# Machine-learning estimates for materials that may not exist (not first-principles results)

When tetragonal Ca₂Rh₅GaGe₂ in P4/mbm is calculated with ML-DFT-r2SCAN, the free-carrier plasma frequency is 3.11 eV.